Machine-learning estimates, not calculations

| compound | theory | remark | separation work [J/m2] |
|---|---|---|---|
| hexagonal TaS2 (0001) with a cubic Ta3Al2C (100) overlayer | ML-estimated r2SCAN+rVV10 | - | 1.92 |
| Pm-3n Nb3Pt(100) on I4/m Hf5Te4(100) | ML-estimated r2SCAN+rVV10 | - | 2.01 |
| Fm-3m Ag(111) on Fm-3m HfB12(111) | ML-estimated r2SCAN+rVV10 | - | 2.35 |
| hexagonal NbN (10-10) with a rhombohedral HgIn (01-12) overlayer | ML-estimated r2SCAN+rVV10 | - | 1.08 |
| tetragonal Sm2O2Te (101) with a tetragonal CrO2 (110) overlayer | ML-estimated r2SCAN+rVV10 | this method failed a lab check: work of separation | 1.52 |
| Fd-3m MgCu2(111) on P-3m1 CaMg2Bi2(0001) | ML-estimated r2SCAN+rVV10 | this method failed a lab check: work of separation | 2 |
| tetragonal LaCuOSe (102) with a tetragonal Sr2TiO4 (001) overlayer | ML-estimated r2SCAN+rVV10 | - | 1.03 |
| Imm2 Cu2SnTe3(101) on Fm-3m PbF2(111) | ML-estimated r2SCAN+rVV10 | this method failed a lab check: work of separation | 0.44 |